Q: What does ML-r2SCAN give for a LaCu2 contact to AlGaAs2(001)?
A: The interfacial energy is -1.14 J m-2.

Q: What does ML-r2SCAN give for Sc2Pt on 3C-SiC(001)?
A: The interfacial energy is 1.33 J m-2.

Task: estimate the ML-r2SCAN result for Er5Ga3 on InAs(001).
Answer: interfacial energy -1.47 J m-2

Q: What does ML-r2SCAN give for a ZrGa2 contact to H-terminated diamond(111)?
A: The interfacial energy is 0.42 J m-2.

Task: estimate the ML-r2SCAN result for a PdGa5 contact to GaN(10-10).
Answer: interfacial energy 0.97 J m-2

Task: estimate the ML-r2SCAN result for CaSi on InP(001).
Answer: interfacial energy -0.45 J m-2

Task: estimate the ML-r2SCAN result for a TaSn2 contact to H-terminated diamond(111).
Answer: interfacial energy -0.04 J m-2

Task: estimate the ML-r2SCAN result for a PtIn2 contact to InAs(110).
Answer: interfacial energy 0.84 J m-2